Task: estimate the ML-HSE06 with spin–orbit coupling result for the junction between AlₓGa₁₋ₓSb (x = 0.1875) and Al₀.₀₆₂₅Ga₀.₉₃₇₅As₀.₇₅Sb₀.₂₅ on a (110) In₀.₀₆₂₅Al₀.₉₃₇₅Sb substrate (remark: this method failed a lab check).
Answer: conduction-band edge of Al₀.₀₆₂₅Ga₀.₉₃₇₅As₀.₇₅Sb₀.₂₅ above that of Al₀.₁₈₇₅Ga₀.₈₁₂₅Sb -0.90 eV

Task: estimate the ML-r2SCAN meta-GGA result for the (001) surface of Sr5B4O10F2 (C2/c).
Answer: E_surf 0.72 J/m2